Machine-learning estimates for materials that may not exist (not calculations):

With ML-r²SCAN, we obtain for ScFe4Cu4Ni4Sn (Pmm2) an ωp of 4.0 eV. With ML-r²SCAN, we obtain for Sr3In3Sn (C2/m) an ωp of 2.4 eV.